Approximate values from a learned model for real and hypothetical materials (not first-principles results):

crystal & symmetry & functional & Abbe number \\
\hline
CeGdH$_2$I$_4$ & No. 187 & ML-r2SCAN+rVV10 shifted to the HSE06 gap & 28.8 \\
RbSrCrCl$_6$ & No. 163 & ML-r2SCAN+U shifted to the HSE06 gap & 30.8 \\
ScCl$_3$·6H$_2$O & No. 14 & ML-r2SCAN+rVV10 shifted to the HSE06 gap & 52.2 \\
CsH2VO4 & P21/m & ML-r2SCAN shifted to the HSE06 gap & 32.0 \\
Rb$_6$Mg$_2$Ta$_2$O$_9$ & No. 12 & ML-r2SCAN shifted to the HSE06 gap + spin-orbit coupling & 11.4 \\
C$_4$H$_8$B$_8$N$_2$ & No. 15 & ML-r2SCAN+rVV10 shifted to the HSE06 gap & 34.1 \\
Mg3Zn22Sb2P2O33 & C2/c & ML-r2SCAN shifted to the HSE06 gap & 15.5 \\
LaH$_2$Br & No. 166 & ML-r2SCAN+rVV10 shifted to the HSE06 gap & 16.9 \\
MgAg$_2$O$_4$ & No. 4 & ML-r2SCAN+U shifted to the HSE06 gap & 5.86 \\
monoclinic Li$_3$GaF$_6$ & - & ML-r2SCAN shifted to the HSE06 gap & 118 \\
C13H7Cl3O2 & P-1 & ML-r2SCAN+rVV10 shifted to the HSE06 gap & 15.8 \\
BaPb$_2$CoO$_5$ & No. 140 & ML-r2SCAN+U shifted to the HSE06 gap & 8.4 \\
Ca$_2$SeTe & No. 123 & ML-r2SCAN+rVV10 shifted to the HSE06 gap & 12.1 \\
NaBH4 & P42/nmc & ML-r2SCAN shifted to the HSE06 gap & 53.6 \\
Na$_5$Li(C$_2$O$_4$)$_3$ & No. 1 & ML-r2SCAN+rVV10 shifted to the HSE06 gap & 47.4 \\
Cs$_2$Hg$_2$MnCl$_8$ & No. 12 & ML-r2SCAN+rVV10 shifted to the HSE06 gap & 27.0 \\
Rb$_7$Fe$_4$F$_{15}$ & No. 14 & ML-r2SCAN+U shifted to the HSE06 gap & 67 \\
C28H32ZnO9 & C2 & ML-r2SCAN+rVV10 shifted to the HSE06 gap & 23.9 \\
Rb3PdFTe2O6Cl2 & Cmc21 & ML-r2SCAN shifted to the HSE06 gap & 23.3 \\
Gd$_3$AlO$_6$ & No. 36 & ML-r2SCAN shifted to the HSE06 gap & 49.5 \\
Ba$_2$GePoO$_6$ & No. 122 & ML-r2SCAN shifted to the HSE06 gap + spin-orbit coupling & 12.6 \\
K$_2$MgGeO$_4$ & No. 82 & ML-r2SCAN shifted to the HSE06 gap & 50.4 \\
Ra$_2$AmSnO$_6$ & No. 225 & ML-r2SCAN with independent particles and HSE06's gap & 12.7 \\
Fr$_2$LiTaS$_4$ & No. 70 & ML-r2SCAN+rVV10 shifted to the HSE06 gap & 16.4 \\